diamond(111) contacted by AuCu3
functional: ML-r²SCAN with HSE06 band edges
remark: this method failed a lab check
electron barrier: 4.2 eV

AlN(0001) contacted by LaSi
functional: ML-r²SCAN with HSE06 band edges
remark: this method failed a lab check
electron barrier: 2.0 eV

GaP(110) contacted by VP
functional: ML-r²SCAN with HSE06 band edges
remark: this method failed a lab check
electron barrier: 1.2 eV

ZnTe(001) contacted by Er2Pt
functional: ML-r²SCAN with HSE06 band edges
remark: this method failed a lab check; 4f levels left out
electron barrier: 0.7 eV

α-Ga2O3(0001) contacted by Ca5Ge3
functional: ML-r²SCAN with HSE06 band edges
remark: this method failed a lab check
electron barrier: 0.2 eV

Ru on β-Ga2O3(-201)
functional: ML-r²SCAN with HSE06 band edges
remark: this method failed a lab check
electron barrier: 0.9 eV

MgRh on CdS(10-10)
functional: ML-r²SCAN with HSE06 band edges
remark: this method failed a lab check
electron barrier: 0.1 eV

CdSe(10-10) contacted by Nb3Pt
functional: ML-r²SCAN with HSE06 band edges
remark: this method failed a lab check
electron barrier: -0.1 eV

RuAl on AlGaN2(000-1)
functional: ML-r²SCAN with HSE06 band edges
remark: this method failed a lab check
electron barrier: 2.1 eV

diamond(111) contacted by Lu3Si5
functional: ML-r²SCAN with HSE06 band edges
remark: this method failed a lab check
electron barrier: 4.2 eV

ZnO(000-1) contacted by Mo2N
functional: ML-r²SCAN with HSE06 band edges
remark: this method failed a lab check
electron barrier: 0.3 eV

Sc3CoC4 on Si(110), with segregated Ir
functional: ML-r²SCAN with HSE06 band edges
remark: this method failed a lab check
electron barrier: 0.5 eV

CdZnTe2(110) contacted by VPd2
functional: ML-r²SCAN with HSE06 band edges
remark: this method failed a lab check
electron barrier: 0.5 eV

c-BN(001) contacted by Hf3Rh5
functional: ML-r²SCAN with HSE06 band edges
remark: this method failed a lab check
electron barrier: 3.4 eV

ScCu2Ga on CdSe(10-10)
functional: ML-r²SCAN with HSE06 band edges
remark: this method failed a lab check
electron barrier: -0.4 eV

FeB4 on AlN(000-1)
functional: ML-r²SCAN with HSE06 band edges
remark: this method failed a lab check
electron barrier: 1.6 eV

CdSe(000-1) contacted by RuGa
functional: ML-r²SCAN with HSE06 band edges
remark: this method failed a lab check
electron barrier: 0.2 eV

ZnS(001) contacted by Ir2Si
functional: ML-r²SCAN with HSE06 band edges
remark: this method failed a lab check
electron barrier: 1.4 eV

3C-SiC(110) contacted by HfGe2
functional: ML-r²SCAN with HSE06 band edges
remark: this method failed a lab check
electron barrier: 0.6 eV

GaAs(110) contacted by Pd2Ga
functional: ML-r²SCAN with HSE06 band edges
remark: this method failed a lab check
electron barrier: 0.7 eV

CdSe(000-1) contacted by YPd3
functional: ML-r²SCAN with HSE06 band edges
remark: this method failed a lab check
electron barrier: -0.1 eV

SiGe(110) contacted by Ti2In5
functional: ML-r²SCAN with HSE06 band edges
remark: this method failed a lab check
electron barrier: 0.7 eV

AlGaN2(000-1) contacted by PdH
functional: ML-r²SCAN with HSE06 band edges
remark: this method failed a lab check
electron barrier: 1.7 eV

HfSi2 on 4H-SiC(0001)
functional: ML-r²SCAN with HSE06 band edges
remark: this method failed a lab check
electron barrier: 1.2 eV